Surrogate-model predictions

InS(100)/orthorhombic perovskite BaTiO3(100) by ML-r²SCAN+rVV10 => work of separation W_sep 0.64 J/m^2
YGe(111)/Cu(110) by ML-r²SCAN+rVV10 => work of separation W_sep 2.6 J/m^2
P4/nmm Ta2Se(001) on Fm-3m PrN(100) by ML-r²SCAN+rVV10 (remark: this method failed a lab check: work of separation) => work of separation W_sep 0.57 J/m^2
NbPd3(112)/hexagonal La(0001) by ML-r²SCAN+rVV10 => work of separation W_sep 3.03 J/m^2
AlSb(110)/BiInO3(010) by ML-r²SCAN+rVV10 => work of separation W_sep 1.62 J/m^2
CdO(100)/Si3Ge(110) [diamond structure (100)] by ML-r²SCAN+rVV10 => work of separation W_sep 2.25 J/m^2
Lu(10-11)/Ag2F(01-11) by ML-r²SCAN+rVV10 => work of separation W_sep 4.36 J/m^2
Bi2Ru2O7(111)/hexagonal MoTe2(0001) by ML-r²SCAN+rVV10 (remark: this method failed a lab check: work of separation) => work of separation W_sep 0.59 J/m^2
Cmc21 WP2(010) on Pm-3m PrCd(100) by ML-r²SCAN+rVV10 => work of separation W_sep 3.07 J/m^2
Fm-3m LaMg3(110) on Fm-3m RbH(110) by ML-r²SCAN+rVV10 (remark: this method failed a lab check: work of separation) => work of separation W_sep 0.66 J/m^2
V2AlC(10-10)/CrO2(110) by ML-r²SCAN+rVV10 => work of separation W_sep 2.79 J/m^2
Fm-3m BaO(100) on P63/mmc CuScO2(11-20) by ML-r²SCAN+rVV10 => work of separation W_sep 1.54 J/m^2